Estimates, from a fitted model

Columns: ML-estimated energy gap [eV]; ML-estimated highest zone-centre phonon frequency [cm-1]; ML-estimated volume modulus [GPa]; ML-estimated melting temperature T_m [kelvin]; ML-estimated volume per atom [Å³]
BiSCl₀.₄₁Br₀.₅₉: 1.86 310 28.8 796 26.0
BaTi₀.₈₅Si₀.₁₅P₂O₈ (#12): 3.46 1200 62 1460 13.81
Tl₂Si₂Hg₃S₈: 2.54 560 30.0 895 24.5
Sr₂CdMoO₆: 2.71 810 127 1901 13.57
Rb₂GeS₂ (#19): 2.76 360 17.9 909 31.2
Cu₃Te₂BrF: 0.98 290 37.1 800 21.2
Na0.595Li0.105CoO2 (P63/mmc): 1.22 710 99 1333 10.32
Ca(CdN)2: 1.23 420 106 1450 14.99
C2Cl4FePdSn2: 1.90 960 33.0 702 21.8
K₀.₉₅Cu₀.₀₅Nb₃Te₂O₁₂: 3.32 940 68 1297 14.78
Tb₃AuO₆ (#36): 2.51 660 154 2118 13.83
K₈Ga₂O₇: 3.70 600 42.8 1172 18.82
Na3.8K0.2HgP2: 1.49 350 25.7 938 26.9
SbOCl₀.₈₄I₀.₁₆: 2.87 590 26.3 679 22.0
SrTmCu₀.₄Ag₀.₆Se₃: 2.04 200 52 1475 24.4
Ru₀.₂₄Br₀.₇₆S₁.₉₇: 1.47 550 13.1 522 26.0
BaZnGeS₄: 3.55 440 36.3 1363 25.3
Rb₆Ge₂S₆O: 3.25 610 21.0 992 29.7
C₄H₁₉Rb₁₉Hg₇N₄Se₁₉: 2.06 2000 15.9 632 24.2
Rb₄Zn₂As₂Se₇: 2.11 300 17.7 885 31.1
K₂Gd₄Cu₄S₉: 1.94 310 56 1413 21.4
Tm2Mg6Sn6As5P9: 1.22 370 59 1197 24.2
CsLaSnS4: 2.95 370 22.0 1269 30.1
Ag₂PI₃O₁₁: 3.23 1000 36.8 672 14.66